Crystal & Space group & Case & Functional & Remark & Result \\
\hline
Ru3SeS5 & P2_12_12_1, orthorhombic & - & ML-r2SCAN+D4 & - & direction-averaged phonon thermal conductivity of the isotopically pure crystal at 300 K from the Boltzmann transport equation with r2SCAN 18.8 W m⁻¹ K⁻¹ \\
monolayer WSi2N4 supported on HfN(100) & - & - & ML-r2SCAN+rVV10 with HSE06 band edges & this method failed a lab check & Ec − EF at the interface -0.02 eV \\
Ga0.4375Al0.5625Sb/GaAs heterojunction, (110) orientation, at the in-plane lattice constant of In0.5625Ga0.4375P & - & - & ML-HSE06 + spin-orbit coupling & this method failed a lab check & conduction-band offset (second layer minus the first layer) 0.00 eV \\
ZnRa2Si3N6 & Pm & - & ML-r2SCAN meta-GGA & - & r2SCAN-calculated ε_inf 5.08 \\
a-Ga–Te–Se–S (6 at.% Ga, 72 at.% Te, 13 at.% Se and 9 at.% S) & - & - & ML-r2SCAN+D3 & a learned potential made the glass & formation energy E_f 0.01 eV/atom \\
Al20V2La & Fd-3m, cubic & Al–La antisite pair, charge: 0 & ML-r2SCAN meta-GGA & - & total energy change on exchanging the positions of two nearby atoms 1.74 eV \\
Pt4AlZrMg & F-43m, cubic & - & ML-r2SCAN meta-GGA & - & bulk resistivity at room temperature 39.3 uOhm cm \\
a-Ge–Se–S (10 at.% Ge, 5 at.% Se and 85 at.% S) & - & - & an ML model of a learned potential & - & mass density 2.22 g/cm^3 \\